Values estimated by a neural network

ML-r²SCAN gives FeAu4ZnAl2 [R-3m] a spin-orbit-corrected formation energy per atom of -0.2 eV per atom.
ML-r²SCAN gives Ra2CaOsO6 [Fm-3m] a spin-orbit-corrected formation energy per atom of -2.5 eV per atom.
ML-r²SCAN gives Mg8Au3Ga2 [P-6, #174] a spin-orbit-corrected formation energy per atom of -0.4 eV per atom.
ML-r²SCAN predicts that TaPtNi4 [F-43m] has a spin-orbit-corrected formation energy per atom of -0.4 eV per atom.
ML-r²SCAN predicts that Ba2GaIr3Ru [R-3m, #166] has a spin-orbit-corrected formation energy per atom of -0.3 eV per atom.
ML-r²SCAN gives Sr6RhRu2O12 [C2/m, #12] a spin-orbit-corrected formation energy per atom of -2.4 eV per atom.
ML-r²SCAN gives La9HfIr9PtRh4 [R3m] a spin-orbit-corrected formation energy per atom of -0.8 eV per atom.
ML-r2SCAN+rVV10 gives Ni2AsTe2 [P63/mmc, #194] a spin-orbit-corrected formation energy per atom of -0.2 eV per atom.